Machine-learning estimates, not calculations

formula & theory & remark & work of separation (WoS) [J m⁻²] \\
\hline
Pm-3n Mo3Si(110) on I-42d CuGaSe2(110) & surrogate r2SCAN+rVV10 & this method failed a lab check: work of separation & 2.82 \\